Values estimated by a neural network for known or invented materials:

Sn in No. 227, isolated Mn impurity by ML-r²SCAN → enthalpy of solution from the pure element 1.2 eV